Neural-network predictions for known or invented materials.

Compound, Space group, Theory, Result
iron cobalt zinc oxide (Fe2Co4Zn2O), I4/mmm, ML-r2SCAN, Fermi-level spin polarization -35 %
Sr-Pa-Zn-Ga compound Sr3Pa6Zn14Ga, P6/mmm, ML-r2SCAN, interband ε_2 at 0.75 eV 62
BaZnSnSe4, Cc, ML-r2SCAN, D_calc 4.97 g/cc
Y2MgIn3Ga6Ru3, I4/mmm, ML-r2SCAN, interband ε_2 at 5 eV 9.8